Properties predicted by machine learning for possibly hypothetical materials (not simulated directly)

- MnVPdRhF12 in C2/c: ML-r2SCAN+U estimated least direct gap 0.58 eV
- Zn3N2O6 in Pbam: ML-DFT-r2SCAN estimated least direct gap 2.70 eV
- AgGa(TeO4)2 in R-3: ML-r2SCAN+rVV10 estimated least direct gap 1.27 eV
- SrB2S4 in R-3c: ML-r2SCAN+rVV10 estimated least direct gap 3.15 eV
- Ga4SbN3 in Pmn2_1: ML-DFT-HSE06 estimated least direct gap 1.24 eV
- silver hafnium tin oxide Ag2HfSnO5 in I4/mmm: ML-DFT-r2SCAN estimated least direct gap 1.11 eV
- strontium titanium oxide Sr3Ti2O7 in I4/mmm: ML-DFT-r2SCAN estimated least direct gap 2.66 eV
- Ga9Bi4B3Se9S3 in P42mc: ML-DFT-r2SCAN estimated least direct gap 1.23 eV
- francium rhodium sulfide Fr2Rh3S4 in Fmmm: ML-r2SCAN+rVV10 estimated least direct gap 0.85 eV
- Zr6Ti3TeH2O22 in C2/m: ML-DFT-r2SCAN estimated least direct gap 3.05 eV
- LiMg2ZnInSnSe6 in R3m: ML-r2SCAN+rVV10 estimated least direct gap 1.23 eV
- BBaF5 in Pnma: ML-DFT-HSE06 estimated least direct gap 9.52 eV
- Li4Mn(AlO3)2 in Pnnm: ML-DFT-HSE06 estimated least direct gap 3.84 eV
- Ga4O3(NdO3)2 in C2/m: ML-DFT-r2SCAN (remark: 4f levels left out) estimated least direct gap 3.94 eV
- CaGe3Se4 in Pm: ML-DFT-r2SCAN estimated least direct gap 0.71 eV
- Na3Ta3TeO12 in P1: ML-DFT-r2SCAN estimated least direct gap 3.25 eV
- nickel platinum oxide NiPt2O5 in Cc: ML-r2SCAN+U estimated least direct gap 1.56 eV
- LaBNO5 in P3_221: ML-DFT-HSE06 estimated least direct gap 3.49 eV
- Zn3Al2Si3O12 in Ia-3d: ML-r2SCAN+U estimated least direct gap 4.82 eV
- strontium yttrium arsenide Sr3YAs3 in Pnma: ML-r2SCAN+rVV10 estimated least direct gap 1.28 eV
- Rb2ScGeCl11 in Fm-3m: ML-r2SCAN+rVV10 estimated least direct gap 1.60 eV
- YCaFeO4 in Pnma: ML-DFT-r2SCAN estimated least direct gap 1.72 eV
- Na-Ga-Au-Sn compound Na2GaAuSn4 in P2_1: ML-DFT-HSE06 estimated least direct gap 0.61 eV
- neodymium lutetium palladium oxide NdLuPd2O7 in Ima2: ML-r2SCAN+U (remark: 4f levels left out) estimated least direct gap 1.03 eV
- Zr3TiS8 in R-3m: ML-DFT-HSE06 estimated least direct gap 1.39 eV
- Tl3PSeS2 in Cm: ML-DFT-HSE06 estimated least direct gap 1.48 eV
- Ag2S2O5 in Imm2: ML-DFT-HSE06 estimated least direct gap 3.58 eV
- cadmium indium selenide Cd3In2Se6 in R3: ML-r2SCAN+rVV10 estimated least direct gap 1.15 eV
- K2Ca(SeO3)2 in R-3m: ML-DFT-HSE06 estimated least direct gap 6.05 eV
- magnesium indium tin bromide Mg3In2SnBr12 in P2_1/m: ML-HSE06+D3 estimated least direct gap 3.24 eV
- Ba5MnPt8Pb6O32 in Cmce: ML-DFT-HSE06 estimated least direct gap 1.06 eV
- BaGe2NbP5 in P2_1/c: ML-DFT-r2SCAN estimated least direct gap 0.58 eV